Calculated results with some random noise added

1. monoclinic ZrO2 (P21/c), Ga_Zr-Nb_Zr complex: approximate HSE06 binding energy (positive if they attract) (Fermi level at mid-gap) 0.34 eV
2. BeO, interstitial Pt atoms with charge 0, wurtzite: approximate r2SCAN migration barrier (within the (0 0 1) plane) 1.63 eV
3. zinc-blende CdTe (F-43m), As on Te's site next to As on Te's site: approximate HSE06 (remark: a lower state of As_Te–As_Te(-1) may be missing; a lower state of As_Te–As_Te(+1) may be missing) +1/-1 level relative to the VBM 0.71 eV
4. 4H-SiC, first-neighbour pair formed by B at a site normally held by C and a vacant Si site: approximate HSE06 (remark: B_C–v_Si can rearrange into a lower defect; v_Si can rearrange into a lower defect) complex binding energy, B_C(+1) + v_Si(0) + 2 h⁺ → B_C–v_Si(+3) 2.85 eV